Estimates from a network trained on simulations for materials that may not exist:

Within ML-r²SCAN+rVV10 with HSE06 band edges, P4/mmm TlAlF4(001) on Pm-3m K3AuO(100) is found to have a hole barrier from TlAlF4 into K3AuO of -3.50 eV.
Within ML-r²SCAN+rVV10 with HSE06 band edges, the LaCrO3(100)/RuP2(010) heterojunction, fit 4 is found to have a hole barrier from LaCrO3 into RuP2 of -1.50 eV.
P42/m PdS(110) on Cc Ga2Se3(010) was studied in ML-r²SCAN+rVV10 with HSE06 band edges, where its hole barrier from PdS into Ga2Se3 equals -0.28 eV.
Within ML-r²SCAN+rVV10 with HSE06 band edges, the Sr3P4(100)/SrGd2O4(001) heterojunction (remark: 4f levels left out) is found to have a hole barrier from Sr3P4 into SrGd2O4 of 2.56 eV.